Estimates, from a fitted model

Columns: ML-estimated phononic thermal conductivity [W/(m K)]; ML-estimated polycrystalline Young's modulus [gigapascals]; ML-estimated average atomic volume [Å³]; ML-estimated polycrystalline bulk modulus [GPa]; ML-estimated melting point [K]
YbBe2Sb2 (space group No. 164) = 6.6 80 21.5 58 1451
La3AlZnSe7 = 1.10 70 25.8 52 1508
Mg(ZnP)2 = 2.75 100 17.80 72 1458
ZrCo0.86Ir0.14Sb = 9.8 200 18.79 140 1927
RhB4 = 21.6 360 8.08 240 1788
Eu4CdNi = 1.10 35 32.8 26 848
Ba5In2As6 = 0.96 56 31.9 40 1457
CuIn0.26Al0.74Te2 = 4.02 58 27.7 50 1161
Ag2InNb5 = 5.7 150 17.91 160 1637
NbTeIr2 (space group Fm-3m) = 3.68 130 16.96 190 1762
Cu0.01Bi2Se2.55S0.45 = 0.87 51 28.0 42 961
Ce(LiS)3 = 2.86 75 18.90 49 1507
HfPtSb = 2.82 130 19.40 150 1840
Ca0.02Cs3.98CdAs14 = 0.60 25 33.0 17 856
CrSiS3 = 5.9 61 19.18 40 1261
GaCr5O8 = 18.4 210 10.11 200 2121